Rough figures, taken from calculations and perturbed at random

Q: What does approximate r2SCAN give for the +1 state of interstitial Li atoms in tetragonal SrTiO3?
A: The energy barrier for diffusion (excluding formation) (in all three dimensions) is 0.85 eV.

Q: What does approximate HSE06 give for S_Se–V_Se pair carrying total charge +2 in ZnSe (zinc-blende)?
A: The migration barrier (in all three dimensions) is 2.18 eV.